Estimates for ideal, clean interfaces

ML-estimated r2SCAN+rVV10 run on PtSn(10-11)/NaYS2(10-11) junction (remark: this method failed a lab check: work of separation) finished: separation work = 1.37 J m-2
ML-estimated r2SCAN+rVV10 run on AlGaAs2(112) [zincblende (110)]/P2O5(100) junction finished: separation work = 0.24 J m-2
ML-estimated r2SCAN+rVV10 run on Fd-3m LiGa(111) on P63/mmc CrSb(10-10) finished: separation work = 1.09 J m-2
ML-estimated r2SCAN+rVV10 run on Nb5Se4(110)/Nb3B4(001) junction finished: separation work = 2.7 J m-2
ML-estimated r2SCAN+rVV10 run on I4/mmm Pt2Si(100) on Pnma GeSe(100) (remark: this method failed a lab check: work of separation) finished: separation work = 1.15 J m-2
ML-estimated r2SCAN+rVV10 run on Fm-3m Fe3Si(110) on P4/nmm SrHCl(001) (remark: this method failed a lab check: work of separation) finished: separation work = 0.43 J m-2
ML-estimated r2SCAN+rVV10 run on LaSeF(10-10)/rhombohedral Al2O3(0001) junction finished: separation work = 1.06 J m-2
ML-estimated r2SCAN+rVV10 run on ZrSi(010)/Pt(100) junction finished: separation work = 5.07 J m-2
ML-estimated r2SCAN+rVV10 run on P4/mmm Ba2Nb5O9(001) on I41/amd YPO4(110) (remark: this method failed a lab check: work of separation) finished: separation work = 0.91 J m-2
ML-estimated r2SCAN+rVV10 run on F-43m GaAs(111)B on P-3m1 MgO2H2(0001) finished: separation work = 0.52 J m-2
ML-estimated r2SCAN+rVV10 run on GaAs(111)A/SrIn2P2(0001) junction finished: separation work = 1.54 J m-2
ML-estimated r2SCAN+rVV10 run on SrSe(100)/RuTe2(100) junction finished: separation work = 0.46 J m-2
ML-estimated r2SCAN+rVV10 run on AlInP2(112) [zincblende (110)]/Ga2Se3(010) junction finished: separation work = 1.42 J m-2
ML-estimated r2SCAN+rVV10 run on TiGa3(001)/MoC(10-10) junction finished: separation work = 4.15 J m-2
ML-estimated r2SCAN+rVV10 run on ScB2(0001)/Zr5Si3(10-10) junction finished: separation work = 5.1 J m-2
ML-estimated r2SCAN+rVV10 run on Fm-3m Ir(110) on R-3m Th3N4(01-15) (remark: this method failed a lab check: work of separation) finished: separation work = 2.73 J m-2